formula & functional & result \\
\hline
C2/m HgCdO2(100) on P-3m1 SnS2(0001) & ML-r2SCAN+rVV10 with HSE06 band edges & valence band offset ΔE_v (positive if lower in SnS2) 0.93 eV \\
Sb2TeSe2(0001) (R3m)/Ba2ZnN2(110) (I4/mmm) heterojunction & ML-r2SCAN+rVV10 with HSE06 band edges & valence band offset ΔE_v (positive if lower in Ba2ZnN2) -0.25 eV \\
Lu2WO6(100) (P2/c)/ruthenium monosilicide (110) (P213) heterojunction & ML-r2SCAN+rVV10 with HSE06 band edges & valence band offset ΔE_v (positive if lower in RuSi) -3.82 eV \\
Mg2NF(101) (I41/amd)/gold(III) oxide (110) (Fdd2) heterojunction & ML-r2SCAN+rVV10 with HSE06 band edges & valence band offset ΔE_v (positive if lower in Au2O3) 0.28 eV \\
antimony trisulfide (100) (Pnma)/silica(10-10) (P3221) heterojunction & ML-r2SCAN+rVV10 with HSE06 band edges & valence band offset ΔE_v (positive if lower in SiO2) 3.28 eV \\
zirconia(111) (Fm-3m)/tin dioxide (101) (P42/mnm) heterojunction & ML-r2SCAN+rVV10 with HSE06 band edges & valence band offset ΔE_v (positive if lower in SnO2) 0.12 eV \\
yttrium orthoaluminate (110) (Pnma)/thorium(IV) nitride (0001) (R-3m) heterojunction & ML-r2SCAN+rVV10 with HSE06 band edges & valence band offset ΔE_v (positive if lower in Th3N4) -3.08 eV \\
magnesium bromide (0001) (P-3m1)/zinc cyanamide (100) (I-42d) heterojunction & ML-r2SCAN+rVV10 with HSE06 band edges & valence band offset ΔE_v (positive if lower in ZnCN2) -1.22 eV \\
Pm-3m KTaO3(110) on Fm-3m CaF2(110) & ML-r2SCAN+rVV10 with HSE06 band edges & valence band offset ΔE_v (positive if lower in CaF2) 2.47 eV \\
BaMg2As2(0001) (P-3m1)/indium phosphide (110) (F-43m) heterojunction & ML-r2SCAN+rVV10 with HSE06 band edges & valence band offset ΔE_v (positive if lower in InP) 0.10 eV \\
manganese telluride (0001) (P63/mmc)/tellurium trioxide (11-20) (R-3c) heterojunction & ML-r2SCAN+rVV10 with HSE06 band edges & valence band offset ΔE_v (positive if lower in TeO3) 3.23 eV \\
strontium zirconate (001) (Pnma)/germanium(110) (Fd-3m) heterojunction, coincidence cell 2 & ML-r2SCAN+rVV10 with HSE06 band edges & valence band offset ΔE_v (positive if lower in Ge) -4.29 eV \\
RbYS2(10-14) (R-3m)/cadmium tin phosphide (110) (I-42d) heterojunction & ML-r2SCAN+rVV10 with HSE06 band edges & valence band offset ΔE_v (positive if lower in CdSnP2) -1.05 eV \\
magnesium cyanamide (01-12) (R-3m)/yttrium pyrogermanate (001) (P43212) heterojunction & ML-r2SCAN+rVV10 with HSE06 band edges & valence band offset ΔE_v (positive if lower in Y2Ge2O7) 2.06 eV \\
F-43m GaAs(111)B on P-3m1 SrMg2N2(0001) & ML-r2SCAN+rVV10 with HSE06 band edges & valence band offset ΔE_v (positive if lower in SrMg2N2) 0.57 eV \\
germanium monosulfide (100) (Pnma)/iron diphosphide (010) (Pnnm) heterojunction & ML-r2SCAN+rVV10 with HSE06 band edges & valence band offset ΔE_v (positive if lower in FeP2) 0.56 eV \\
MgAs4(100) (P41212)/selenium dioxide (100) (P42/mbc) heterojunction & ML-r2SCAN+rVV10 with HSE06 band edges & valence band offset ΔE_v (positive if lower in SeO2) 3.23 eV \\
CZTSe(100) (I-4)/indium phosphate (011) (Cmcm) heterojunction & ML-r2SCAN+rVV10 with HSE06 band edges & valence band offset ΔE_v (positive if lower in InPO4) 2.86 eV \\
aluminum titanate (010) (Cmcm)/sodium chloride (100) (Fm-3m) heterojunction & ML-r2SCAN+rVV10 with HSE06 band edges & valence band offset ΔE_v (positive if lower in NaCl) -0.49 eV \\
P41212 TeO2(100) on R-3m Ba2PCl(0001), fit 2 & ML-r2SCAN+rVV10 with HSE06 band edges & valence band offset ΔE_v (positive if lower in Ba2PCl) -2.62 eV \\
Fd-3m C(111) on Fm-3m PbS(100) & ML-r2SCAN+rVV10 with HSE06 band edges & valence band offset ΔE_v (positive if lower in PbS) -1.18 eV \\
Pm-3m Ca3BiN(100) on P63/mmc AgCoO2(10-10) & ML-r2SCAN+rVV10 with HSE06 band edges & valence band offset ΔE_v (positive if lower in AgCoO2) 2.18 eV \\
lithium fluoride (100) (Fm-3m)/hafnium oxide (110) (Pca21) heterojunction & ML-r2SCAN+rVV10 with HSE06 band edges & valence band offset ΔE_v (positive if lower in HfO2) -3.09 eV \\
yttrium tantalate (11-1) (P2/c)/alumina(100) (C2/m) heterojunction & ML-r2SCAN+rVV10 with HSE06 band edges & valence band offset ΔE_v (positive if lower in Al2O3) -0.28 eV \\